Surrogate-model predictions

When interstitial N next to interstitial N in monoclinic HfO2 (P21/c) is calculated with ML-estimated HSE06 (remark: shallow levels aren't counted), the (6−/4−) thermodynamic transition level above the valence band edge is 4.27 eV.
We ran ML-estimated HSE06 on the (Cl_O + As_O) complex in θ-Al2O3 (C2/m) (remark: shallow levels aren't counted) and found that its (2−/0) thermodynamic transition level above the valence band edge is 6.48 eV.
We ran estimated HSE06 on Cd on Si's site next to Sn on Si's site in alpha-quartz SiO2 (P3221) (remark: shallow levels aren't counted) and found that its (−/0) thermodynamic transition level above the valence band edge is 2.03 eV.